Calculated results with some random noise added

compound, symmetry, system, method, remark, result
cubic Y2O3, Ia-3, F on O's site next to a vacancy of O, approximate HSE06, -, (2+/+) double donor level above the valence band 3.55 eV
corundum (Al2O3), -, pair made of aluminum-site carbon and aluminum-site titanium, approximate HSE06, -, "pair binding energy (C(Al)^{+} + Ti(Al)^{+} -> (C(Al)–Ti(Al))^{2+}, positive means attraction) 0.56 eV"
2H-WS2, "P6_3/mmc, No. 194", pair made of tungsten-site tantalum and hydrogen in an interstitial position, approximate HSE06, -, "pair binding energy (p-type limit, E_F = E_v, positive means attraction) 0.66 eV"
ferroelectric orthorhombic HfO2, -, pair made of hafnium-site magnesium and hafnium-site yttrium, approximate HSE06, the host may rearrange around Mg_Hf(0), "pair binding energy (Mg(Hf)^{0} + Y(Hf)^{-} -> (Mg(Hf)–Y(Hf))^{-}, positive means attraction) 0.63 eV"
rhombohedral perovskite LaAlO3, -, pair made of lanthanum-site calcium and lanthanum-site calcium, approximate HSE06, -, "pair binding energy (Ca(La)^{-} + Ca(La)^{0} -> (Ca(La)–Ca(La))^{-}, positive means attraction) 0.26 eV"
hexagonal GaN, -, gallium-site iron, approximate HSE06, -, (0/-) acceptor level above the valence band 3.2 eV
beta-Si3N4, -, pair made of nitrogen-site carbon and a vacant nitrogen site, approximate HSE06, -, "pair binding energy (p-type limit, E_F = E_v, positive means attraction) -0.5 eV"
baddeleyite (ZrO2), -, pair made of zirconium-site niobium and fluorine in an interstitial position, approximate HSE06, Nb_Zr–F_i can rearrange into a lower defect, (0/-) acceptor level below the conduction band 1.13 eV
4H-SiC, -, pair made of carbon-site phosphorus and silicon-site titanium, approximate HSE06, at or just beyond a band edge in HSE06, (0/-) acceptor level above the valence band 3.26 eV
diamond cubic Si, Fd-3m, Sb on Si's site next to Te on Si's site, approximate HSE06, -, (3+/2+) triple donor level above the valence band -0.25 eV
wurtzite AlN, P63mc, Ca on Al's site next to Zr on Al's site, approximate HSE06, -, (2+/+) double donor level above the valence band 0.41 eV
orthorhombic YF3, "Pnma, No. 62", "sulfur hopping between interstitial positions, -2 charge state", approximate r2SCAN, -, migration energy in the (1 0 0) plane 0.4 eV
wurtzite ZnO, -, pair made of zinc-site copper and a vacant zinc site, approximate HSE06, -, "pair binding energy (p-type limit, E_F = E_v, positive means attraction) -0.15 eV"
Sc2O3, Ia-3, "N migration by the vacancy mechanism, bixbyite, on O's site, paired with a vacancy of O, charge -1", approximate r2SCAN, -, E_m (3D) 2.8 eV
β-Ga2O3, -, pair made of gallium-site germanium and oxygen-site nitrogen, approximate HSE06, the host may rearrange around Ge_Ga–N_O(+3), (3+/2+) triple donor level above the valence band 0.67 eV
indium gallium zinc oxide (InGaZnO4), "P2/m, No. 10", "pair made of oxygen-site nitrogen and antisite zinc on the gallium sublattice, ordered arrangement of the alloy atoms", approximate HSE06, -, (-/2-) double acceptor level above the valence band 2.25 eV
alpha-quartz SiO2, "P3_221, No. 154", pair made of silicon-site carbon and oxygen-site sulfur, approximate HSE06, C_Si–S_O(-2) can rearrange into a lower defect; some electrons of C_Si–S_O(-2) may be the host's own; C_Si–S_O can rearrange into a lower defect; the host may rearrange around C_Si–S_O(-2), (-/2-) double acceptor level above the valence band 6.74 eV
cubic BAs, F-43m, C on As's site next to a vacancy of B, approximate HSE06, -, "pair binding energy (C(As)^{-} + Va(B)^{-} -> (C(As)–Va(B))^{2-}, positive means attraction) 0.14 eV"
2H-WSe2, P63/mmc, Cl on Se's site next to a vacancy of Se, approximate HSE06, -, "pair binding energy (Cl(Se)^{+} + Va(Se)^{0} -> (Cl(Se)–Va(Se))^{+}, positive means attraction) 0.07 eV"
bcc W, "Im-3m, No. 229", diffusion of tungsten-site palladium via tungsten vacancies, approximate r2SCAN, -, E_m (3D) 1.65 eV
HfSiO4, "I4_1/amd, No. 141", pair made of hafnium-site lanthanum and hydrogen in an interstitial position, approximate HSE06, -, "pair binding energy (neutral pair from neutral constituents, positive means attraction) 6.8 eV"
copper oxide (Cu2O), "Pn-3m, No. 224", pair made of oxygen-site chlorine and copper-site magnesium, approximate HSE06, Cl_O–Mg_Cu can rearrange into a lower defect, (2+/+) double donor level above the valence band 0.76 eV
zinc-blende Si0.5Ge0.5, "F-43m, No. 216", "pair made of silicon-site gallium and fluorine in an interstitial position, ordered arrangement of the alloy atoms", approximate HSE06, Ga_Si–F_i can rearrange into a lower defect; F_i can rearrange into a lower defect, "pair binding energy (n-type limit, E_F = E_c, positive means attraction) -0.45 eV"
α-quartz GeO2, P3121, Hf on Ge's site next to Y on Ge's site, approximate HSE06, Hf_Ge–Y_Ge(-1) is lower with its parts further apart; Y_Ge can rearrange into a lower defect, "pair binding energy (Hf(Ge)^{0} + Y(Ge)^{-} -> (Hf(Ge)–Y(Ge))^{-}, positive means attraction) -0.13 eV"